Estimated by a model fitted to DFT

bixbyite In2O3, Cd_In substitutional defect and one Na atom in place of a host In atom on neighbouring sites by ML-HSE06 -> binding energy of the -1 complex 0.72 eV
sapphire (Al2O3), Ga_Al-In_Al complex by ML-HSE06 -> neutral binding energy 0 eV